Surrogate-model predictions

Crystal	Method	Remark	Work of separation W$_{sep}$ [J/m²]
P-3m1 CaMg2Bi2(10-11) on I4/mmm RbAgO(110)	ML-r2SCAN+rVV10	-	0.6
Fe$_2$B(101)/Hf$_2$Ge(211) interface	ML-r2SCAN+rVV10	-	3.7
Hf$_3$Te$_2$(001)/InSb(110) interface	ML-r2SCAN+rVV10	this method failed a lab check: work of separation	0.2
LiZn(100)/Co$_2$B(110) interface	ML-r2SCAN+rVV10	-	3.2
LuNbO$_4$(010)/orthorhombic BiVO$_4$(010) interface	ML-r2SCAN+rVV10	-	1.6
Bi$_2$Ru$_2$O$_7$(100)/SrAg$_5$(11$\bar{2}$1) interface	ML-r2SCAN+rVV10	-	1.9
Pb(110)/Pt$_3$Si(11$\bar{1}$) interface	ML-r2SCAN+rVV10	-	2.1
Ta$_5$B$_6$(010)/PtS(110) interface	ML-r2SCAN+rVV10	this method failed a lab check: work of separation	2.7
SrWO$_4$(001)/ZnO(11$\bar{2}$0) interface	ML-r2SCAN+rVV10	-	1.3
CoB(110)/FeAl$_3$Si$_2$(001) interface	ML-r2SCAN+rVV10	-	3.9
HfC(100)/Ca(110) interface	ML-r2SCAN+rVV10	-	1.3
RbSmO$_2$(0001)/K$_2$S$_3$(110) interface	ML-r2SCAN+rVV10	-	0.4
P-3m1 CaZn2As2(0001) on R-3m RbErO2(0001)	ML-r2SCAN+rVV10	-	0.3
Hf$_2$Te(001)/CaGeN$_2$(001) interface	ML-r2SCAN+rVV10	this method failed a lab check: work of separation	1.3
NiSi(001)/CaNb$_2$O$_4$(011) interface	ML-r2SCAN+rVV10	this method failed a lab check: work of separation	2.5
tetragonal MoO$_2$(001)/cubic GeTe(111) interface	ML-r2SCAN+rVV10	this method failed a lab check: work of separation	1
VIr$_3$(111)/Ir(100) interface	ML-r2SCAN+rVV10	-	5.7
NbP(103)/Tb$_2$O$_2$Te(101) interface	ML-r2SCAN+rVV10	this method failed a lab check: work of separation	1.1
Y$_2$C(0001)/In$_4$Sn$_3$O$_{12}$(01$\bar{1}$) interface	ML-r2SCAN+rVV10	this method failed a lab check: work of separation	4.2
CaTiO$_3$(001)/SrGa$_4$O$_7$(001) interface	ML-r2SCAN+rVV10	-	1.3
CrB$_4$(001)/GeSb$_2$Te$_4$(0001) interface	ML-r2SCAN+rVV10	this method failed a lab check: work of separation	1
P-6m2 MoC(10-10) on P4/nmm LaCuOSe(100)	ML-r2SCAN+rVV10	this method failed a lab check: work of separation	1.3
cubic Ca(110) grown on cubic Rb₂PtCl₆(110)	ML-r2SCAN+rVV10	this method failed a lab check: work of separation	3.3
Ni$_2$Si(001)/AlPO$_4$(10$\bar{1}$0) interface	ML-r2SCAN+rVV10	this method failed a lab check: work of separation	0.8
FeGa$_3$(101)/YNiBi(110) interface	ML-r2SCAN+rVV10	-	2.3
Fm-3m TiC(100) on R-3m Bi2GeTe4(0001)	ML-r2SCAN+rVV10	this method failed a lab check: work of separation	0.4
Ba$_3$SnO(100)/IrGe(001) interface	ML-r2SCAN+rVV10	-	2
Fm-3m YB12(110) on P63/mmc Ti(0001)	ML-r2SCAN+rVV10	-	6.1
HfB$_2$(10$\bar{1}$1)/Cr$_3$Si(111) interface	ML-r2SCAN+rVV10	-	4.3
AlF$_3$(10$\bar{1}$1)/SiO$_2$(101) [I$\bar{4}$2d] interface	ML-r2SCAN+rVV10	-	2.2
Cu$_3$NbSe$_4$(110)/cubic PbTiO$_3$(100) interface	ML-r2SCAN+rVV10	-	0.6
YSe(100)/Nb$_3$B$_4$(001) interface	ML-r2SCAN+rVV10	-	1.9